Estimates for ideal, clean interfaces

| Formula | Method | Remark | Result |
|---|---|---|---|
| PbCl2(001) [Pnma] covered by Na(110) [Im-3m] | ML-estimated r²SCAN+rVV10 | this method failed a lab check: work of separation | interface separation energy 0.6 J/m2 |
| SrGa4(103) [I4/mmm] covered by TaB2(10-11) [P6/mmm] | ML-estimated r²SCAN+rVV10 | - | interface separation energy 1.7 J/m2 |
| P-62m Pd2Si(0001) on Fm-3m Ar(111) | ML-estimated r²SCAN+rVV10 | this method failed a lab check: work of separation | interface separation energy 0.2 J/m2 |
| Ta(100) [Im-3m] covered by Co2Si(100) [Pnma] | ML-estimated r²SCAN+rVV10 | - | interface separation energy 6.1 J/m2 |
| Pm-3m LaPd3(100) on C2/m Y2Si2O7(110) | ML-estimated r²SCAN+rVV10 | this method failed a lab check: work of separation | interface separation energy 1.1 J/m2 |
| ErMg(110) [Pm-3m] covered by Y2C(0001) [R-3m] | ML-estimated r²SCAN+rVV10 | - | interface separation energy 1.9 J/m2 |
| Cr3Si(100) [Pm-3n] covered by MgCu2(100) [Fd-3m] | ML-estimated r²SCAN+rVV10 | - | interface separation energy 3.2 J/m2 |
| Sc(0001) on In2O3(11−20) (corundum structure) | ML-estimated r²SCAN+rVV10 | this method failed a lab check: a work of adhesion's change between two substrates | work of interfacial separation per unit area 5.8 J/m2 |